Surrogate-model predictions

ML-predicted HSE06 predicts that a Si_O substitution next to tungsten on the zirconium site in monoclinic ZrO2 has a neutral-state association energy of 2.52 eV.
ML-predicted HSE gives a chromium interstitial defect adjacent to a vanadium interstitial defect in m-HfO2 a binding energy of the complex (> 0 is attractive) for (Cr_i–vanadium_i)^+6 formed from Cr_i^+3 + vanadium_i^+3 of -1.52 eV.
ML-predicted HSE06 gives a complex of As on the Hf site and a Si atom occupying a Zr site in Hf0.5Zr0.5O2 in hafnia's polar orthorhombic form, with Hf and Zr in alternate (001) planes (remark: shallow levels aren't counted) a location of ε(+1/-1) above the valence band edge of 3.47 eV.
ML-estimated HSE06 gives a single F atom replacing Ge next to substitutional Se on the Si site in zinc-blende SiGe (an ordered alloy) a Fermi-level-dependent binding energy at mid-gap of 2 eV.
ML-predicted HSE06 predicts that Sr on Al's site next to Y on Al's site in wurtzite AlN (remark: shallow levels aren't counted) has a transition level below conduction band (+1/0) of 4.82 eV.
surrogate HSE06 gives Ti at a site normally held by C directly beside C occupying one Si site in 3C-SiC [F-43m] a pair binding energy for a Fermi level at mid-gap of 1.79 eV.
ML-estimated HSE06 predicts that the B_N substitutional defect and Ga substituting for B side by side in h-BN [P63/mmc] (remark: shallow levels aren't counted) has a thermodynamic charge transition level (0/-1) from the valence band of 3.23 eV.
surrogate r2SCAN gives Zn-site Nb with an adjacent Zn vacancy [-2] in wurtzite ZnO a migration barrier of 1.3 eV.
estimated HSE06 gives one Mo atom in place of a host Ga atom adjacent to the Zn-on-Ga substitution in β-Ga2O3 [C2/m] a pair binding energy (Mo_Ga(0) + Zn_Ga(-1) → Mo_Ga–Zn_Ga(-1)) of 0.05 eV.
surrogate HSE06 gives a vacancy left by a missing W atom in the first coordination shell of Cl substituting for S in bulk 2H-WS2 a neutral complex dissociation energy of 2.65 eV.
ML-HSE06 gives a nearest-neighbor pair of substitutional magnesium on the strontium sublattice and a C_O substitution in tetragonal SrTiO3 [I4/mcm] (remark: shallow levels aren't counted) a thermodynamic charge transition level (+6/+4) from the valence band of 1.85 eV.
surrogate HSE06 gives Al in place of one Si atom next to a Co atom at an interstitial site in Si2N2O [Cmc21] a complex binding energy with E_F at the conduction band's bottom of -0.34 eV.
ML-predicted HSE06 predicts that an extra, interstitial Cu atom beside As in place of one Mg atom in rock-salt MgO has a binding energy (attraction positive) for As_Mg(-1) + Cu_i(-1) → As_Mg–Cu_i(-2) of 1.71 eV.
surrogate HSE06 predicts that Br on N's site next to W on Ga's site in hexagonal GaN has a neutral complex dissociation energy of 0.9 eV.
surrogate r2SCAN gives the -1 state of Br atom at an interstitial site in GaP (zinc-blende) a migration barrier of 0.92 eV.
surrogate HSE06 predicts that a vacant Te site directly beside W substituting for Zn in sphalerite ZnTe has a binding energy (positive if they attract) (W_Zn(+1) + v_Te(+2) → W_Zn–v_Te(+3)) of -0.33 eV.
surrogate HSE06 gives Ag substituting for Si next to one Pt atom in place of a host Si atom in silicon (remark: shallow levels aren't counted) a +1/0 level, VBM-referenced of 0.3 eV.
ML-predicted HSE06 gives Mn substituting for Sn beside a C atom occupying an O site in rutile SnO2 [P42/mnm] a complex binding energy, C_O(+6) + Mn_Sn(0) → C_O–Mn_Sn(+6) of 1.31 eV.
ML-predicted HSE06 gives the As_C-Be_i pair in diamond a binding energy, neutral complex from neutral partners of 0.92 eV.
estimated HSE06 predicts that Zn on Al's site next to interstitial Li in alpha-Al2O3 has a binding energy (positive if they attract) (Zn_Al(-1) + Li_i(-1) → Zn_Al–Li_i(-2)) of 0.39 eV.
surrogate HSE06 predicts that a Zn atom occupying a Si site next to a Na interstitial in α-quartz SiO2 has a neutral-state association energy of 7.3 eV.
ML-predicted HSE06 predicts that a complex of a zinc atom occupying a gallium site and a nickel interstitial in zinc-blende GaAs (remark: shallow levels aren't counted) has a ε(0/-1) − E_V of 0.57 eV.
ML-HSE06 predicts that a complex of substitutional Fe on the La sublattice and Y in place of one La atom in hexagonal La2O3 [P-3m1] has a binding energy (attraction positive) for Fe_La(-1) + Y_La(0) → Fe_La–Y_La(-1) of 0.12 eV.
estimated r2SCAN predicts that Ca_Ti with a neighbouring V_Ti carrying total charge -6 in anatase TiO2 has a migration barrier of 2.13 eV.